Neural-network predictions for real and hypothetical materials (not calculations).

Ge–Ta–O glass (19.1 at.% Ge, 12.2 at.% Ta and 68.7 at.% O)
functional: ML-HSE06 hybrid DFT
remark: a learned potential made the glass
estimated band gap (tail states included): 4.85 eV

SiAsSbTe glass (atomic ratio Si:As:Sb:Te = 42:22:6:30)
functional: ML-r2SCAN+D3
remark: a learned potential made the glass
estimated E_gap (excl. tail states): 1.28 eV

amorphous Al41La29Si18Sc12 oxide
functional: ML-HSE06 hybrid DFT
remark: a learned potential made the glass
estimated band gap (tail states included): 5.48 eV

GeSbTe glass (atomic ratio Ge:Sb:Te = 23:19:58)
functional: ML-HSE06 hybrid DFT
remark: a learned potential made the glass
estimated E_gap (excl. tail states): 1.21 eV

AsS glass (atomic ratio As:S = 41:59)
functional: ML-r2SCAN+D3
remark: a learned potential made the glass
estimated E_gap (excl. tail states): 2.09 eV

a-Si$_{0.16}$Sb$_{0.26}$Te$_{0.58}$
functional: ML-r2SCAN+D3
remark: a learned potential made the glass
estimated E_gap (excl. tail states): 1.17 eV

Al–La–Ti–O glass (26.6 at.% Al, 11.9 at.% La, 1.2 at.% Ti and 60.2 at.% O)
functional: ML-r2SCAN meta-GGA
remark: a learned potential made the glass
estimated band gap (tail states included): 3.80 eV

amorphous La71Si25Ta4 oxynitride with 14% N
functional: ML-HSE06 hybrid DFT
remark: a learned potential made the glass
estimated band gap (tail states included): 4.27 eV

amorphous Ti61Ta32Y7 oxynitride with 11% N
functional: ML-HSE06 hybrid DFT
remark: a learned potential made the glass
estimated band gap (tail states included): 3.47 eV

amorphous Sc68Sr27Si5 oxide
functional: ML-r2SCAN meta-GGA
remark: a learned potential made the glass
estimated band gap (tail states included): 3.94 eV

Si–Al–Sc–O–N glass (21.4 at.% Si, 9.8 at.% Al, 6.4 at.% Sc, 53.1 at.% O and 9.4 at.% N)
functional: ML-HSE06 hybrid DFT
remark: a learned potential made the glass
estimated band gap (tail states included): 4.63 eV

Sr–Si–O–N glass (28.8 at.% Sr, 14.9 at.% Si, 51.8 at.% O and 4.5 at.% N)
functional: ML-r2SCAN meta-GGA
remark: a learned potential made the glass
estimated band gap (tail states included): 3.09 eV

Si–Y–Al–O glass (19.2 at.% Si, 11.6 at.% Y, 5.4 at.% Al and 63.8 at.% O)
functional: ML-r2SCAN meta-GGA
remark: a learned potential made the glass
estimated band gap (tail states included): 4.66 eV

amorphous Sb20Ge37Si15S28
functional: ML-r2SCAN+D3
remark: a learned potential made the glass
estimated E_gap (excl. tail states): 1.30 eV

Si–Al–Ti–O glass (24.7 at.% Si, 8.7 at.% Al, 1.4 at.% Ti and 65.2 at.% O)
functional: ML-r2SCAN meta-GGA
remark: a learned potential made the glass
estimated band gap (tail states included): 3.54 eV

Si–Ta–O–N glass (30.2 at.% Si, 4.5 at.% Ta, 52.2 at.% O and 13 at.% N)
functional: ML-r2SCAN meta-GGA
remark: a learned potential made the glass
estimated band gap (tail states included): 2.66 eV

amorphous As42S48Se10
functional: ML-HSE06 hybrid DFT
remark: a learned potential made the glass
estimated E_gap (excl. tail states): 2.52 eV

amorphous Si42Ta36Sc22 oxide
functional: ML-r2SCAN meta-GGA
remark: a learned potential made the glass
estimated band gap (tail states included): 3.95 eV

GeSiSeS glass (atomic ratio Ge:Si:Se:S = 43:16:25:16)
functional: ML-r2SCAN+D3
remark: a learned potential made the glass
estimated E_gap (excl. tail states): 1.43 eV

amorphous Si34S59Te7
functional: ML-r2SCAN+D3
remark: a learned potential made the glass
estimated E_gap (excl. tail states): 2.66 eV

Si–Ta–Al–O–N glass (21.3 at.% Si, 11.4 at.% Ta, 2.8 at.% Al, 42.5 at.% O and 21.9 at.% N)
functional: ML-HSE06 hybrid DFT
remark: a learned potential made the glass
estimated band gap (tail states included): 3.38 eV

amorphous Si74Ti26 oxide
functional: ML-r2SCAN meta-GGA
remark: a learned potential made the glass
estimated band gap (tail states included): 3.62 eV

GeSbSeS glass (atomic ratio Ge:Sb:Se:S = 26:5:31:38)
functional: ML-r2SCAN+D3
remark: a learned potential made the glass
estimated E_gap (excl. tail states): 2.05 eV

Si–Ta–La–Sc–O–N glass (17.3 at.% Si, 9.2 at.% Ta, 5.9 at.% La, 4.4 at.% Sc, 43.6 at.% O and 19.6 at.% N)
functional: ML-HSE06 hybrid DFT
remark: a learned potential made the glass
estimated band gap (tail states included): 3.86 eV

Si–Y–Ta–Sc–O glass (17.6 at.% Si, 12 at.% Y, 3.2 at.% Ta, 2.5 at.% Sc and 64.8 at.% O)
functional: ML-HSE06 hybrid DFT
remark: a learned potential made the glass
estimated band gap (tail states included): 5.48 eV

GaSiTeSe glass (atomic ratio Ga:Si:Te:Se = 9:14:5:72)
functional: ML-r2SCAN+D3
remark: a learned potential made the glass
estimated E_gap (excl. tail states): 1.55 eV

Si–Mg–O–N glass (27.3 at.% Si, 11.2 at.% Mg, 52.9 at.% O and 8.6 at.% N)
functional: ML-r2SCAN meta-GGA
remark: a learned potential made the glass
estimated band gap (tail states included): 3.71 eV

Sr–Si–O glass (36.4 at.% Sr, 9.1 at.% Si and 54.5 at.% O)
functional: ML-r2SCAN meta-GGA
remark: a learned potential made the glass
estimated band gap (tail states included): 3.30 eV

GaSiSe glass (atomic ratio Ga:Si:Se = 18:11:71)
functional: ML-r2SCAN+D3
remark: a learned potential made the glass
estimated E_gap (excl. tail states): 1.60 eV

GaSiAsSb glass (atomic ratio Ga:Si:As:Sb = 5:6:43:46)
functional: ML-r2SCAN+D3
remark: a learned potential made the glass
estimated E_gap (excl. tail states): 1.16 eV

GaSiAsTe glass (atomic ratio Ga:Si:As:Te = 22:16:32:30)
functional: ML-HSE06 hybrid DFT
remark: a learned potential made the glass
estimated E_gap (excl. tail states): 1.74 eV

GeAsSbSe glass (atomic ratio Ge:As:Sb:Se = 59:10:17:14)
functional: ML-HSE06 hybrid DFT
remark: a learned potential made the glass
estimated E_gap (excl. tail states): 1.41 eV